crystal & space group & method & magnetization [T] \\
\hline
hexagonal Te$_2$GdTi$_3$H$_3$O$_6$ & No. 194 & ML-r2SCAN & 0.165 \\